Properties predicted by machine learning for known or invented materials (not calculations).

According to ML-DFT-r2SCAN, VPd4Cu [Pmmm] has a highest plasma frequency of 4.13 eV.
At the ML-DFT-r2SCAN level, Ca2PtZn4Sb3 [P-4m2] shows a highest plasma frequency of 4.22 eV.